Values estimated by a neural network for known or invented materials:

Calculations on Te in Cu at 900 K with ML-r²SCAN yield a ΔG_seg at grain boundaries of -0.91 eV.
Calculations on Mg in Cu at 900 K with ML-r²SCAN yield a ΔG_seg at grain boundaries of -0.44 eV.
Calculations on Sn in Al at 500 K with ML-r²SCAN yield a ΔG_seg at grain boundaries of -0.67 eV.
Calculations on titanium containing dissolved sulfur at 400 kelvin with ML-r²SCAN yield a ΔG_seg at grain boundaries of -0.52 eV.
Calculations on Zr in Ru at 600 K with ML-r²SCAN yield a ΔG_seg at grain boundaries of -0.64 eV.
With ML-r²SCAN, we obtain for nickel containing dissolved silicon at 450 kelvin a ΔG_seg at grain boundaries of -0.42 eV.
Calculations on copper containing dissolved oxygen at 700 kelvin with ML-r²SCAN yield a ΔG_seg at grain boundaries of -0.82 eV.
With ML-r²SCAN, we obtain for gold containing dissolved indium at 700 kelvin a ΔG_seg at grain boundaries of -0.24 eV.